Q: What does ML-r2SCAN give for the Pd-Cu-Ag compound Pd2CuAg (P4/mmm)?
A: The G is 43.8 GPa.

Task: estimate the ML-r2SCAN+rVV10 result for amorphous Al53Ta47 oxide (remark: a learned potential made the glass).
Answer: density ρ 5.85 g cm⁻³

Task: estimate the ML-r2SCAN result for the Ca3Ni9B2PPd3(10-11) surface (R-3m).
Answer: electron work function 3.37 eV

Task: estimate the ML-r2SCAN result for BaSr2Po3 (P-3m1).
Answer: high-frequency dielectric constant ε∞ (r2SCAN) 6.06